Estimates, from a fitted model

Students should remember that LaRb3Sb4Zn3 has an ML-estimated elastic constant c11 of 56 GPa. The ML-estimated elastic constant C11 of AlCo3 is 149 GPa at ambient temperature.